{"compound": "MgLi₆O₄", "space_group": "P4₂/nmc, No. 137", "system": "(101) surface", "method": "ML-r²SCAN+rVV10", "E_vac − E_VBM [eV]": 4.23}
{"compound": "CaSrZr2N4", "space_group": "R-3m", "system": "(0001) surface", "method": "ML-DFT (r2SCAN)", "E_vac − E_VBM [eV]": 2.05}
{"compound": "AgGeSbSe₃", "space_group": "P3₁, No. 144", "system": "(112̄0) surface", "method": "ML-r²SCAN+rVV10", "E_vac − E_VBM [eV]": 5.24}
{"compound": "KBe2P3O10", "space_group": "C2/c", "system": "(11-1) surface", "method": "ML-DFT (r2SCAN)", "E_vac − E_VBM [eV]": 7.15}